Task: estimate the ML-r2SCAN result for La-Si-Ta-O-N glass (cation ratio La:Si:Ta = 47:29:24, N/(N+O) = 0.36) (remark: a learned potential made the glass).
Answer: formation energy E$_f$ -2.60 eV atom⁻¹

Task: estimate the ML-r2SCAN result for SiLaMgAlO$_x$ glass (Si:La:Mg:Al = 84:6:5:5) (remark: a learned potential made the glass).
Answer: formation energy E$_f$ -2.97 eV atom⁻¹

Task: estimate the ML-r2SCAN+D3 result for Ge–Si–Te–Se glass (29 at.% Ge, 10 at.% Si, 43 at.% Te and 18 at.% Se) (remark: a learned potential made the glass).
Answer: formation energy E$_f$ -0.03 eV atom⁻¹

Task: estimate the ML-r2SCAN+D3 result for amorphous Ga29As48S23 (remark: a learned potential made the glass).
Answer: formation energy E$_f$ -0.34 eV atom⁻¹

Q: What does ML-r2SCAN give for Al-Ti-Si-O-N glass (cation ratio Al:Ti:Si = 49:31:20, N/(N+O) = 0.2) (remark: a learned potential made the glass)?
A: The formation energy E$_f$ is -2.64 eV atom⁻¹.

Q: What does ML-r2SCAN give for Ta$_{0.45}$Si$_{0.33}$Sr$_{0.22}$O$_x$ glass (remark: a learned potential made the glass)?
A: The formation energy E$_f$ is -3.06 eV atom⁻¹.

Task: estimate the ML-r2SCAN result for amorphous Si79Y21 oxynitride with 38% N (remark: a learned potential made the glass).
Answer: formation energy E$_f$ -2.31 eV atom⁻¹

Q: What does ML-r2SCAN give for SiScLaO$_x$ glass (Si:Sc:La = 84:11:5) (remark: a learned potential made the glass)?
A: The formation energy E$_f$ is -3.02 eV atom⁻¹.